Properties predicted by machine learning for real and hypothetical materials

Li4Mg2GaAl (Cmm2) by ML-r²SCAN, quasi-harmonic to first order => direction-averaged linear expansion coefficient α_L(300 K) computed with the r2SCAN functional 27.1 10⁻⁶/K
Ag6TeSb (P-6m2) by ML-r²SCAN, quasi-harmonic to first order => direction-averaged linear expansion coefficient α_L(300 K) computed with the r2SCAN functional 24.8 10⁻⁶/K
Sr2BiAlO5 (Pc) by ML-DFT (r2SCAN) => average linear thermal expansivity at T = 300 K 10.5 10⁻⁶/K
Ti3Ag (Pm-3n) by ML-DFT (r2SCAN) => average linear thermal expansivity at T = 300 K 9.0 10⁻⁶/K
Nb3SeO3 (P63/m) by ML-r²SCAN+rVV10, quasi-harmonic to first order => direction-averaged linear expansion coefficient α_L(300 K) computed with the r2SCAN functional 6.1 10⁻⁶/K
C20H12FeN8Pd (P-1) by ML-DFT (r2SCAN) => average linear thermal expansivity at T = 300 K 14.0 10⁻⁶/K
Rb2PtH6 (Fm-3m) by ML-r²SCAN, quasi-harmonic to first order => direction-averaged linear expansion coefficient α_L(300 K) computed with the r2SCAN functional 29.9 10⁻⁶/K
NaLa2NbO6 (P21/c) by ML-r²SCAN, quasi-harmonic to first order => direction-averaged linear expansion coefficient α_L(300 K) computed with the r2SCAN functional 11.3 10⁻⁶/K
Tl3MnO4 (P63) by ML-DFT (r2SCAN) => average linear thermal expansivity at T = 300 K 20.2 10⁻⁶/K
NaCoPtO4 (Pmmn) by ML-r²SCAN, quasi-harmonic to first order => direction-averaged linear expansion coefficient α_L(300 K) computed with the r2SCAN functional 8.5 10⁻⁶/K
Mg2SeS (Ama2) by ML-DFT (r2SCAN) => average linear thermal expansivity at T = 300 K 5.7 10⁻⁶/K
Mg3Nb6O11 (P-3m1) by ML-DFT (r2SCAN) => average linear thermal expansivity at T = 300 K 5.4 10⁻⁶/K
Zn2SeS (P-4m2) by ML-r²SCAN+rVV10, quasi-harmonic to first order => direction-averaged linear expansion coefficient α_L(300 K) computed with the r2SCAN functional 7.2 10⁻⁶/K
NaSc(SO4)2 (C2/m) by ML-DFT (r2SCAN) => average linear thermal expansivity at T = 300 K 18.4 10⁻⁶/K
Ba3TiCu4Si (R3m) by ML-r²SCAN, quasi-harmonic to first order => direction-averaged linear expansion coefficient α_L(300 K) computed with the r2SCAN functional 15.5 10⁻⁶/K
Ho2Ga3Si (P6/mmm) by ML-DFT (r2SCAN) => average linear thermal expansivity at T = 300 K 12.3 10⁻⁶/K
SrY3Si4 (Imm2) by ML-r²SCAN, quasi-harmonic to first order => direction-averaged linear expansion coefficient α_L(300 K) computed with the r2SCAN functional 10.6 10⁻⁶/K
Sc5N4 (R-3m) by ML-r²SCAN, quasi-harmonic to first order => direction-averaged linear expansion coefficient α_L(300 K) computed with the r2SCAN functional 7.0 10⁻⁶/K
YZr4CoB4Ru (Cmmm) by ML-r²SCAN, quasi-harmonic to first order => direction-averaged linear expansion coefficient α_L(300 K) computed with the r2SCAN functional 6.9 10⁻⁶/K
Zr5ZnAl3 (P63/mcm) by ML-r²SCAN, quasi-harmonic to first order => direction-averaged linear expansion coefficient α_L(300 K) computed with the r2SCAN functional 8.5 10⁻⁶/K
Y3VBi4 (P2/m) by ML-r²SCAN, quasi-harmonic to first order => direction-averaged linear expansion coefficient α_L(300 K) computed with the r2SCAN functional 11.6 10⁻⁶/K
Mn3TiRh4 (Im-3m) by ML-r²SCAN, quasi-harmonic to first order => direction-averaged linear expansion coefficient α_L(300 K) computed with the r2SCAN functional 9.4 10⁻⁶/K
Mg8Sc5Ga35Ni14Pd2 (C2/c) by ML-r²SCAN, quasi-harmonic to first order => direction-averaged linear expansion coefficient α_L(300 K) computed with the r2SCAN functional 14.5 10⁻⁶/K
Y2Mn2O7 (P1) by ML-r²SCAN, quasi-harmonic to first order => direction-averaged linear expansion coefficient α_L(300 K) computed with the r2SCAN functional 7.5 10⁻⁶/K
MnAl2Si2Se7 (I-42m) by ML-r²SCAN+rVV10 => average linear thermal expansivity at T = 300 K 8.5 10⁻⁶/K
RbHfAsS (P4/nmm) by ML-DFT (r2SCAN) => average linear thermal expansivity at T = 300 K 14.5 10⁻⁶/K
BaHf3At2C3N (I-43m) by ML-r²SCAN, quasi-harmonic to first order => direction-averaged linear expansion coefficient α_L(300 K) computed with the r2SCAN functional 9.4 10⁻⁶/K
Fr4HgSeS2 (P-1) by ML-r²SCAN, quasi-harmonic to first order => direction-averaged linear expansion coefficient α_L(300 K) computed with the r2SCAN functional 28.5 10⁻⁶/K
Sn2BiS (P63/mmc) by ML-r²SCAN, quasi-harmonic to first order => direction-averaged linear expansion coefficient α_L(300 K) computed with the r2SCAN functional 18.1 10⁻⁶/K
KBaRhMoO6 (F-43m) by ML-DFT (r2SCAN) => average linear thermal expansivity at T = 300 K 8.8 10⁻⁶/K
Tl6Ti2O7 (R-3) by ML-r²SCAN, quasi-harmonic to first order => direction-averaged linear expansion coefficient α_L(300 K) computed with the r2SCAN functional 16.2 10⁻⁶/K
RhTi3P8 (P6/mmm) by ML-r²SCAN, quasi-harmonic to first order => direction-averaged linear expansion coefficient α_L(300 K) computed with the r2SCAN functional 9.0 10⁻⁶/K